# Surrogate-model predictions for known or invented materials (not first-principles results)

According to ML-r2SCAN+rVV10, the P6/mmm La10Si8O3 (10-10)/P6_3/mmc Co (0001) interface (remark: this method failed a lab check) has an interface separation energy of 2.7 J/m2.

According to ML-r2SCAN+rVV10, Pm-3m SrTiO3(110) on P63/mmc MnTe(0001) (remark: this method failed a lab check) has an interface separation energy of 0.5 J/m2.

At the ML-r2SCAN+rVV10 level, Pa-3 PtAs2(100) on P4/nmm WO3(001) (remark: this method failed a lab check) shows an interface separation energy of 0.6 J/m2.

At the ML-r2SCAN+rVV10 level, the R-3m NaErS2 (10-14)/Cmce P (010) interface (remark: this method failed a lab check) shows an interface separation energy of 0.4 J/m2.

According to ML-r2SCAN+rVV10, Pnnm RuSb2(010) on F-43m InAs(110) (remark: this method failed a lab check) has an interface separation energy of 1.1 J/m2.

At the ML-r2SCAN+rVV10 level, the P6_3mc ZnO (11-20)/P2_1/m ZrS3 (001) interface, coincidence cell 2 (remark: this method failed a lab check) shows an interface separation energy of 0.4 J/m2.

At the ML-r2SCAN+rVV10 level, the P3_121 Se (10-10)/P4_2/mnm SnO2 (110) interface (remark: this method failed a lab check) shows an interface separation energy of 0.5 J/m2.

According to ML-r2SCAN+rVV10, P42/mnm IrO2(110) on Cmcm SnSe(010) (remark: this method failed a lab check) has an interface separation energy of 1.6 J/m2.

At the ML-r2SCAN+rVV10 level, the Pnnm InS (010)/Fm-3m Ni (110) interface, coincidence cell 4 (remark: this method failed a lab check) shows an interface separation energy of 2.5 J/m2.

At the ML-r2SCAN+rVV10 level, I4/m Hf5Te4(110) on Fm-3m DyH2(111) (remark: this method failed a lab check) shows an interface separation energy of 1.1 J/m2.

According to ML-r2SCAN+rVV10, the Fm-3m Pd (100)/Pnma GdGaO3 (100) interface, coincidence cell 2 (remark: this method failed a lab check) has an interface separation energy of 1.5 J/m2.

At the ML-r2SCAN+rVV10 level, the Pnma CaTiO3 (100)/P-3m1 Nd2O3 (01-11) interface (remark: this method failed a lab check) shows an interface separation energy of 1.5 J/m2.